Surrogate-model predictions for real and hypothetical materials.

crystalline Au3Tc on amorphous HfO2 by ML-r²SCAN (remark: a learned potential made the glass; this method failed a lab check) => EWF 4.82 eV
crystalline CuTiC2/a-ZrO2 stack by ML-r²SCAN (remark: a learned potential made the glass; this method failed a lab check) => EWF 3.93 eV